Surrogate-model predictions

## zinc-blende ZnSe, Re_Zn substitutional defect immediately neighbouring Cl occupying one Se site
ML-estimated HSE06 results
remark: shallow levels aren't counted
+2/+1 charge-state transition energy above the VBM: 1.11 eV

## crystalline InGaZnO4, with Ga and Zn ordered in rows, Cd atom occupying an In site beside Ca in place of one Ga atom
ML-estimated HSE06 results
remark: shallow levels aren't counted
location of ε(-1/-2) above the valence band edge: 1.1 eV

## zinc-blende InP, O-on-P substitution paired with the Ge-on-In substitution at nearest-neighbour distance
ML-predicted HSE06 results
remark: shallow levels aren't counted
transition level above valence band (+2/+1): 0.68 eV

## wurtzite GaN, W on Ga's site next to interstitial C
ML-estimated HSE06 results
remark: shallow levels aren't counted
(+1/0) level measured from the valence band maximum: 2.56 eV

## bulk 2H-WS2, extra, interstitial K atom beside a Cl atom occupying a S site
estimated HSE06 results
remark: shallow levels aren't counted
thermodynamic +2/+1 level above the valence band: 0.74 eV

## bixbyite Sc2O3, substitutional Br on the O site directly beside an extra Cu atom between lattice sites
surrogate HSE06 results
remark: shallow levels aren't counted
transition level above valence band (0/-2): 5.33 eV

## c-Si, Ag on the Si sublattice with the Ga-on-Si substitution as its nearest neighbour
ML-estimated HSE06 results
remark: shallow levels aren't counted
transition level for +1/0 relative to the VBM: 0.12 eV

## HfO2 in Pca21, nearest-neighbour configuration of the Ca-on-Hf substitution and Re on the Hf sublattice
ML-estimated HSE06 results
remark: shallow levels aren't counted
transition level above valence band (0/-1): 3.05 eV